Surrogate-model predictions

compound & functional & remark & work of separation [J/m²] \\
\hline
orthorhombic Ru2Si (010) on top of trigonal SiO2 (10-10) & estimated r2SCAN+rVV10 & this method failed a lab check: work of separation & 2.41 \\
body-centered cubic Ta (111) on top of fluorite-type PtIn2 (111) & estimated r2SCAN+rVV10 & - & 3.96 \\
P63/mmc Hf(10-11) on Pnma BiCuS2(001) & estimated r2SCAN+rVV10 & this method failed a lab check: work of separation & 3.29 \\
hexagonal Hf5Si3 (10-10) on top of CsCl-type TiTc (110) & estimated r2SCAN+rVV10 & - & 5.1 \\
W-ended tungsten carbide-type WC (0001)/CuZn (110) interface & estimated r2SCAN+rVV10 & this method has passed no lab check, and failed one on pairs that react & 3.91 \\
monoclinic NbSb2 (10-1) on top of zircon GdVO4 (100) & estimated r2SCAN+rVV10 & this method failed a lab check: work of separation & 0.36 \\
orthorhombic Ir2Si (010) on top of A15 W (100) & estimated r2SCAN+rVV10 & - & 5.73 \\
orthorhombic TiSi (110) on top of tetragonal YSi2 (101) & estimated r2SCAN+rVV10 & - & 2.28 \\
t-ZrO2 (001) on top of tetragonal AgTaF6 (001) & estimated r2SCAN+rVV10 & - & 0.74 \\
cubic Ba3SnO (111) on top of α-Co2Si (100) & estimated r2SCAN+rVV10 & - & 2.53 \\
tetragonal Ni2B (101) on top of monoclinic BiS2 (110) & estimated r2SCAN+rVV10 & this method failed a lab check: work of separation & 1.95 \\
hexagonal Co (0001) on top of cubic C (100) & estimated r2SCAN+rVV10 & this method failed a lab check: work of separation & 5.3 \\